Surrogate-model predictions for known or invented materials (not calculations).

Formula & Functional & Remark & Work of separation [J/m2] \\
\hline
CuSe2(010) [Pnnm]/BaSnF6(01-12) [R-3] interface & ML-r2SCAN+rVV10 & this method failed a lab check & 0.25 \\